Ag1 Be10 Lu1 S10 Se2 in P-1 | ML-DFT (r2SCAN) | electronic dielectric permittivity ε$_{el}$ (r2SCAN meta-GGA): 5.38
In$_5$HfLuO$_{11}$ in R$\bar{3}$ | ML-DFT (r2SCAN) | electronic dielectric permittivity ε$_{el}$ (r2SCAN meta-GGA): 4.28
Pm-3m RbCaF3(100) on F-43m ZnS(110) | ML-r2SCAN+rVV10 with HSE06 band edges | ΔE$_v$ (RbCaF$_3$ relative to ZnS): -3.42 eV
MnCo5Rh4 in P4/mmm | ML-DFT (r2SCAN) (remark: without LO-TO splitting) | maximum zone-center phonon frequency (no LO-TO splitting): 270 cm^-1
GaSi$_5$ in P$\bar{3}$m1, neutral silicon vacancy, Si-rich limit | ML-DFT (r2SCAN) | defect formation energy: 2.47 eV
monolayer ZrS3 on Bi(0001) | ML-r2SCAN+rVV10 | rigid work of separation: 0.31 J/m2
Sn in I4$_1$/amd, isolated Mn impurity | ML-DFT (r2SCAN) | solution energy relative to the elemental solute: 0.54 eV
ruthenium monosilicide gate on hafnium silicate | ML-DFT (r2SCAN) (remark: a learned potential made the glass; this method failed a lab check) | effective work function (EWF): 4.54 eV
AgTe$_2$ in Pnnm | ML-r2SCAN+rVV10 | plasma frequency: 4.74 eV
film of Fe$_3$Pt on germanium(001) | ML-r2SCAN with HSE06 band edges (remark: this method failed a lab check) | n-type Schottky barrier: 0.58 eV
Pd$_5$YSi in P4/mmm | ML-DFT (r2SCAN) | modulus of rigidity (G): 61 GPa
Zr$_3$Ti gate on hafnium silicate | ML-DFT (r2SCAN) (remark: a learned potential made the glass; this method failed a lab check) | effective work function (EWF): 3.93 eV
RuAsSe in P21/c | ML-DFT (r2SCAN) | estimated electronic band gap: 0.83 eV
MnCr$_2$ in I4/mmm | ML-DFT (r2SCAN) | K$_0$: 86 GPa
tungsten disilicide (110)/1L MoSSe (S side down) junction | ML-r2SCAN+rVV10 with HSE06 band edges (remark: this method failed a lab check) | n-type Schottky barrier: 0.44 eV
Cd$_4$Sr$_{13}$O$_{17}$ in P4/mmm | ML-DFT (r2SCAN) | ΔE$_f$: -2.53 eV atom⁻¹